Properties predicted by machine learning for possibly hypothetical materials (not simulated directly):

1. La3Ir2 (space group R-3m): ML-DFT (r2SCAN) E_f -0.69 eV/atom
2. bilayer TaIrCl4: ML-r²SCAN+rVV10 (remark: this method failed a lab check) work of separation 0.233 J m⁻²
3. GeSe(100) on a Na2PtO2(001) substrate: ML-r²SCAN+rVV10 with HSE06 band edges valence band offset (GeSe relative to Na2PtO2) -0.34 eV
4. ε-tungsten hemicarbide, migration of the tungsten interstitial, path: the easiest: ML-r²SCAN on a learned potential's paths barrier height for migration 0.97 eV
5. Zr6S (001) surface (space group C2/c): ML-DFT (r2SCAN) work function 3.56 eV
6. NiPS (201) surface (space group P2_13): ML-r²SCAN+rVV10 surface formation energy 1.01 J m⁻²
7. PrSc2Si2 (space group I4/mmm): ML-DFT (r2SCAN) rigidity modulus 51 GPa
8. Cu2MgTiS4 (space group P2_12_12_1): ML-hybrid DFT (HSE06) high-frequency relative permittivity 6.74